CuFr$_2$Br$_4$ (I4/mmm) by ML-HSE06 hybrid DFT → estimated spin-orbit-corrected direct band-gap energy 1.29 eV
SbSeBr (antimony selenide bromide) (Pnma) by ML-HSE06 hybrid DFT → estimated spin-orbit-corrected direct band-gap energy 2.03 eV
C10H10Br2AuN6O2 (P-1) by ML-r2SCAN+rVV10 → estimated spin-orbit-corrected direct band-gap energy 1.35 eV
PbSb$_2$Se$_2$Cl$_2$ (C2/m) by ML-r2SCAN+rVV10 → estimated spin-orbit-corrected direct band-gap energy 0.87 eV
RhSrAtO$_6$ (P312) by ML-HSE06 hybrid DFT → estimated spin-orbit-corrected direct band-gap energy 1.42 eV
Hf$_4$SnO$_9$ (C2) by ML-r2SCAN meta-GGA → estimated spin-orbit-corrected direct band-gap energy 3.28 eV
In2GaAs3 (P3m1) by ML-r2SCAN+rVV10 → estimated spin-orbit-corrected direct band-gap energy 0.07 eV
TaHfBi$_3$O$_9$ (P2$_1$) by ML-r2SCAN meta-GGA → estimated spin-orbit-corrected direct band-gap energy 3.07 eV
Zn2Ga2Te2S3 (P-3m1) by ML-HSE06 hybrid DFT → estimated spin-orbit-corrected direct band-gap energy 1.97 eV
Ag3BiSe4 (P21/c) by ML-GW (G₀W₀@r2SCAN) → estimated spin-orbit-corrected direct band-gap energy 0.84 eV
Ga$_9$Al$_3$Be$_{10}$O$_{28}$ (Pmc2$_1$) by ML-HSE06 hybrid DFT → estimated spin-orbit-corrected direct band-gap energy 5.80 eV
Ir$_2$Lu$_2$Se$_3$S$_3$ (Cc) by ML-r2SCAN+rVV10 → estimated spin-orbit-corrected direct band-gap energy 1.15 eV
Tl$_6$TeO$_{12}$ (R$\bar{3}$) by ML-r2SCAN meta-GGA → estimated spin-orbit-corrected direct band-gap energy 0.19 eV
SiF4 (P-62m) by ML-HSE06 hybrid DFT → estimated spin-orbit-corrected direct band-gap energy 9.07 eV
Ag$_3$Dy$_2$CsSe$_5$ (Cmcm) by ML-HSE06 hybrid DFT (remark: 4f levels left out) → estimated spin-orbit-corrected direct band-gap energy 2.04 eV
SrBi2O4 (R-3m) by ML-HSE06 hybrid DFT → estimated spin-orbit-corrected direct band-gap energy 3.51 eV